Surrogate-model predictions

2H-molybdenum disulfide (space group P6_3/mmc), Al_Mo–Ag_Mo pair by estimated HSE06 (remark: shallow levels aren't counted) -> transition level ε(−1/−2) measured from the VBM 0.56 eV
zinc-blende gallium arsenide (space group F-43m), C_i–Te_As pair by ML-predicted HSE06 -> binding energy (neutral pair from neutral constituents, isolated defects minus complex) 0.86 eV
θ-Al2O3 (space group C2/m), vacancy of O next to interstitial Mn by surrogate HSE06 -> binding energy ((V_O–Mn_i)[+2] from V_O[+1] + Mn_i[+1], isolated defects minus complex) 1.08 eV
β-silicon nitride (space group P6_3/m), Li_Si–Ba_Si pair by estimated HSE06 -> binding energy ((Ba_Si–Li_Si)[+1] from Ba_Si[+1] + Li_Si[0], isolated defects minus complex) 3.14 eV
orthorhombic hafnium oxide (HfO2) (space group Pca2_1), W_Hf–Sn_Hf pair by ML-HSE06 -> binding energy ((Sn_Hf–W_Hf)[−8] from Sn_Hf[−2] + W_Hf[−6], isolated defects minus complex) -0.99 eV
α-quartz silica (space group P3_221), P_Si–Ga_O pair by surrogate HSE06 -> binding energy ((Ga_O–P_Si)[+3] from Ga_O[+2] + P_Si[+1], isolated defects minus complex) -0.48 eV
4H-SiC (space group P63mc), Ga on Si's site next to interstitial Li by ML-predicted HSE06 -> binding energy (neutral pair from neutral constituents, isolated defects minus complex) 3.69 eV
tetragonal rutile tin dioxide, Zr_Sn–Zn_Sn pair by estimated HSE06 -> binding energy ((Zn_Sn–Zr_Sn)[+1] from Zn_Sn[+1] + Zr_Sn[0], isolated defects minus complex) 0.45 eV
cubic boron arsenide, H_i–Hf_B pair by ML-predicted HSE06 -> binding energy ((Hf_B–H_i)[+2] from Hf_B[+1] + H_i[+1], isolated defects minus complex) 0.05 eV
monoclinic IGZO (InGaZnO4) (space group P2/m), Li_i–Si_In pair, an ordered alloy by ML-estimated HSE06 -> binding energy (neutral pair from neutral constituents, isolated defects minus complex) -0.04 eV
B4 zinc oxide, Sn_Zn–La_Zn pair by ML-estimated HSE06 -> binding energy ((La_Zn–Sn_Zn)[+1] from La_Zn[+1] + Sn_Zn[+1] + e⁻, isolated defects minus complex) 0 eV
zinc-blende aluminum arsenide (space group F-43m), N_As–Mn_Al pair by estimated HSE06 -> binding energy (neutral pair from neutral constituents, isolated defects minus complex) 0.39 eV
cubic cadmium telluride (CdTe) (space group F-43m), Re_i migration, zinc-blende, q = 0 by surrogate r²SCAN -> migration barrier 0.88 eV
rock-salt magnesium oxide, Ti_Mg–K_Mg pair by ML-estimated HSE06 (remark: shallow levels aren't counted) -> transition level ε(0/−1) measured from the VBM 5.42 eV
diamond cubic silicon (space group Fd-3m), N_i–V_Si pair by ML-estimated HSE06 -> binding energy ((V_Si–N_i)[0] from V_Si[0] + N_i[0], isolated defects minus complex) 2.83 eV
wurtzite GaN (space group P63mc), Cl on N's site next to S on N's site by ML-predicted HSE06 (remark: shallow levels aren't counted) -> transition level ε(+3/+1) measured from the VBM 2.62 eV